Surrogate-model predictions

Within surrogate r²SCAN+rVV10, Fm-3m K2O(111) on F-43m AlP(110) is found to have an ideal work of separation of 0.39 J m⁻². K2MgH4(001) covered by Zr5Te4(110) was studied in surrogate r²SCAN+rVV10 (remark: this method failed a lab check: work of separation), where its ideal work of separation equals 0.61 J m⁻². Al(111) on HfO2(110) (polar orthorhombic hafnia structure) was studied in surrogate r²SCAN+rVV10 (remark: this method failed a lab check: a work of adhesion's change between two substrates), where its ideal work of separation equals 1.38 J m⁻². Within surrogate r²SCAN+rVV10, Pa-3 PdSb2(100) on Pm-3m FeRh(100) is found to have an ideal work of separation of 2.73 J m⁻². Within surrogate r²SCAN+rVV10, Lu2Ti2O7(100) covered by RbBr(100) is found to have an ideal work of separation of 0.68 J m⁻². Within surrogate r²SCAN+rVV10, YZn(111) covered by HoTl(111) is found to have an ideal work of separation of 2.62 J m⁻². Within surrogate r²SCAN+rVV10, CdP2(100) covered by Nb(110) (remark: this method failed a lab check: work of separation) is found to have an ideal work of separation of 2.34 J m⁻². Within surrogate r²SCAN+rVV10, Ta2C(0001) covered by NiS(11-20) is found to have an ideal work of separation of 3.88 J m⁻².